Estimates from a network trained on simulations (not first-principles results)

formula; space group; theory; result
tin tantalum oxide SnTaO6; C2/m, no. 12; ML-r²SCAN+rVV10; E_f -1.91 eV per atom
Ta3Ti4Nb4SbN6; Pm, no. 6; ML-hybrid DFT (HSE06); predicted E_gap 0.00 eV